Estimated by a model fitted to DFT

tetragonal Zr₃GeO₈ (101) covered by fcc Cu (110); surrogate r²SCAN+rVV10 (remark: this method failed a lab check: work of separation); work of separation (WoS): 1.49 J/m²